Estimated by a model fitted to DFT

With surrogate r2SCAN+rVV10, we obtain for cubic Mo$_3$Ga (111) grown on rhombohedral RbDyO$_2$ (0001) (remark: this method failed a lab check: work of separation) a work of separation of 0.54 J/m².

With surrogate r2SCAN+rVV10, we obtain for L12 ThRh$_3$ (110) grown on cubic OsSi (110) (remark: this method failed a lab check: work of separation) a work of separation of 4.53 J/m².

Calculations on orthorhombic GeSe (001) grown on orthorhombic ZnAs (001) with surrogate r2SCAN+rVV10 yield a work of separation of 0.44 J/m².

Calculations on the LaGaO$_3$ (100)/Pt (001) interface with surrogate r2SCAN+rVV10 (remark: this method failed a lab check: a work of adhesion's change between two substrates) yield a work of separation of 1.8 J/m².

Calculations on cubic YB$_6$ (110) grown on cubic NaCl (110) with surrogate r2SCAN+rVV10 (remark: this method failed a lab check: work of separation) yield a work of separation of 0.99 J/m².

Calculations on Ir(111) on Y-ended YB2(0001) (aluminium diboride structure) with surrogate r2SCAN+rVV10 (remark: this method has passed no lab check, and failed one on pairs that react) yield a work of separation of 4.4 J/m².

Calculations on face-centered cubic Pt (111) grown on SiO$_2$ (110) [I$\bar{4}$2d] with surrogate r2SCAN+rVV10 (remark: this method failed a lab check: work of separation) yield a work of separation of 1.5 J/m².

Calculations on hexagonal BaAgSb (0001) grown on rhombohedral Al$_2$O$_3$ (0001) with surrogate r2SCAN+rVV10 yield a work of separation of 1.35 J/m².

With surrogate r2SCAN+rVV10, we obtain for rutile-type RuO$_2$ (101) grown on trigonal SiO$_2$ (01$\bar{1}$1) (remark: this method failed a lab check: work of separation) a work of separation of 1.6 J/m².

Calculations on the Ta-terminated Ta$_2$N (0001)/Ni (001) interface with surrogate r2SCAN+rVV10 (remark: this method has passed no lab check, and failed one on pairs that react) yield a work of separation of 5.65 J/m².

With surrogate r2SCAN+rVV10, we obtain for orthorhombic CaZrO$_3$ (010) grown on B1 LiF (100) a work of separation of 1.07 J/m².

Calculations on hexagonal Hf$_5$Si$_3$ (0001) grown on TaN (11$\bar{2}$0) [P$\bar{6}$m2] with surrogate r2SCAN+rVV10 yield a work of separation of 4.06 J/m².